At the ML-r2SCAN level, tetragonal Cu2 Sc1 Zn9 (space group I4₁/amd) shows a formation enthalpy with spin-orbit coupling of -0.17 eV per atom.
According to ML-r2SCAN, monoclinic Bi1 O4 Pu1 (space group P2/c) has a highest long-wavelength LO phonon frequency ωLO of 656 cm⁻¹.